Hf5Mn5Br12F18 (space group No. 99) by ML-r2SCAN+U -> C33 44 GPa
Sr2YFe3O8 (space group P4/mmm) by ML-r2SCAN+U -> C33 207 GPa
NaEr2Ag3Se5 (space group No. 63) by ML-DFT-r2SCAN -> C33 90 GPa
La2ScAlS6 (space group No. 14) by ML-r2SCAN+rVV10 -> C33 138 GPa
Ir2SiP (space group No. 26) by ML-DFT-r2SCAN -> C33 394 GPa
Ca9Sc12In10Ru3 (space group R-3m) by ML-DFT-r2SCAN -> C33 91 GPa
Ag3Al (space group No. 44) by ML-DFT-r2SCAN -> C33 156 GPa
SeS7 (space group No. 87) by ML-r2SCAN+rVV10 -> C33 51 GPa
Ni5VP2 (space group P-4m2) by ML-DFT-r2SCAN -> C33 310 GPa
PrPd2Ge2 (space group No. 139) by ML-DFT-r2SCAN -> C33 176 GPa
Y3Rh8Ag (space group No. 160) by ML-DFT-r2SCAN -> C33 272 GPa
Pu2Se2S (space group No. 12) by ML-DFT-r2SCAN -> C33 86 GPa
Ti12Co5Pd5 (space group No. 139) by ML-DFT-r2SCAN -> C33 220 GPa
MgZrGaRh (space group No. 47) by ML-DFT-r2SCAN -> C33 157 GPa
Pa2NpO6 (space group No. 164) by ML-r2SCAN+U -> C33 275 GPa
YTi2In (space group P63/mmc) by ML-DFT-r2SCAN -> C33 142 GPa
CaRhRuO6 (space group P312) by ML-PBEsol+U -> C33 95 GPa
C4H5ON2F (space group No. 2) by ML-r2SCAN+rVV10 -> C33 32 GPa
La2HfRh3V4 (space group No. 115) by ML-DFT-r2SCAN -> C33 147 GPa
Ba6AsP2N (space group No. 14) by ML-r2SCAN+rVV10 -> C33 47 GPa
CaRu2C2 (space group No. 12) by ML-DFT-r2SCAN -> C33 253 GPa
Co3Ta2N5F2 (space group I4/mmm) by ML-DFT-r2SCAN -> C33 231 GPa
HoMn4Al8 (space group No. 139) by ML-DFT-r2SCAN -> C33 208 GPa
Sn4NbPt5 (space group No. 123) by ML-DFT-r2SCAN -> C33 227 GPa